Machine-learning estimates, not calculations

We ran surrogate r²SCAN+rVV10 on the SnSe(010) (Cmcm)/cubic SrTiO3(100) interface and found that its W_sep is 0.48 J m-2.

We ran surrogate r²SCAN+rVV10 on the monoclinic HfS3(001)/monoclinic BaBiO3(010) interface and found that its W_sep is 0.55 J m-2.

We ran surrogate r²SCAN+rVV10 on the tetragonal Zr2Ni(211)/hexagonal Ti(0001) interface and found that its W_sep is 3.96 J m-2.

We ran surrogate r²SCAN+rVV10 on the cubic ScAl3(100)/cubic SrHg(100) interface and found that its W_sep is 2.11 J m-2.

When the MgB-terminated MgB2(10−14) (aluminium diboride type)–Ni(001) interface is calculated with surrogate r²SCAN+rVV10 (remark: this method has passed no lab check, and failed one on pairs that react), the W_sep is 3.67 J m-2.

We ran surrogate r²SCAN+rVV10 on the perovskite Ti3AlC(100)/monoclinic Ni5Ge3(100) interface and found that its W_sep is 3.8 J m-2.

We ran surrogate r²SCAN+rVV10 on the hexagonal Pd2Ge(11-21)/zinc-blende AlSb(110) interface (remark: this method failed a lab check: work of separation) and found that its W_sep is 1.4 J m-2.

When the orthorhombic FeAl6(100)/fluorite-type PtIn2(110) interface is calculated with surrogate r²SCAN+rVV10, the W_sep is 2.05 J m-2.

We ran surrogate r²SCAN+rVV10 on Pm-3m YbHg(110) on P6/mmm ThNi2(0001) and found that its W_sep is 2.88 J m-2.

When the tetragonal Ga2Te5(121)/orthorhombic Ba2PdF6(100) interface is calculated with surrogate r²SCAN+rVV10, the W_sep is 0.38 J m-2.

When the B-terminated AlB2(0001) (aluminium diboride type)–Au(001) interface is calculated with surrogate r²SCAN+rVV10 (remark: this method has passed no lab check, and failed one on pairs that react), the W_sep is 2.12 J m-2.

When Fm-3m TaC(100) on Fd-3m LiGa(111) is calculated with surrogate r²SCAN+rVV10, the W_sep is 1.32 J m-2.

When the cubic TiN(100)/orthorhombic Sr2In2O5(100) interface is calculated with surrogate r²SCAN+rVV10 (remark: this method failed a lab check: work of separation), the W_sep is 2.09 J m-2.

We ran surrogate r²SCAN+rVV10 on the tetragonal TaO2(100)/hexagonal CuAlO2(11-20) interface (remark: this method failed a lab check: work of separation) and found that its W_sep is 1.49 J m-2.

We ran surrogate r²SCAN+rVV10 on the cubic LiZn(111)/cubic ZnS(111)A interface (remark: this method failed a lab check: work of separation) and found that its W_sep is 1.24 J m-2.

When the γ′-Cu3Al(100)/orthorhombic W2C(010) interface is calculated with surrogate r²SCAN+rVV10, the W_sep is 4 J m-2.

When Pmmn Ag3Sn(100) on P-4m2 AlInAs2(100) [zincblende (110)] is calculated with surrogate r²SCAN+rVV10 (remark: this method failed a lab check: work of separation), the W_sep is 1.01 J m-2.

When the bcc Mo(100)/orthorhombic ZnSb(100) interface is calculated with surrogate r²SCAN+rVV10 (remark: this method failed a lab check: work of separation), the W_sep is 3.04 J m-2.

When the hexagonal V2AlC(10-10)/orthorhombic Cr3C2(101) interface is calculated with surrogate r²SCAN+rVV10, the W_sep is 4.62 J m-2.

We ran surrogate r²SCAN+rVV10 on the tetragonal Nb4O5(101)/orthorhombic Y3Ge4(001) interface and found that its W_sep is 2.41 J m-2.

When the orthorhombic FeB(001)/α-Pt2Si(112) interface is calculated with surrogate r²SCAN+rVV10, the W_sep is 2.83 J m-2.

We ran surrogate r²SCAN+rVV10 on R-3c LaCuO3(11-20) on Pm-3m ThTe(110) and found that its W_sep is 5.86 J m-2.

When the trigonal Ge2As2Te5(0001)/cubic RbBr(100) interface is calculated with surrogate r²SCAN+rVV10, the W_sep is 0.23 J m-2.

When the orthorhombic Hf3AlN(001)/L12 HfIr3(100) interface is calculated with surrogate r²SCAN+rVV10, the W_sep is 5.96 J m-2.